# ML estimates for real and hypothetical materials

Formula; Theory; Contact potential [eV]
L12 ThRh3(100)/fcc Co(111) stack, coincidence cell 2; ML-r²SCAN+rVV10; -0.35
cubic ZrC(100)/cubic YPt3(111) stack, coincidence cell 4; ML-r²SCAN+rVV10; -0.37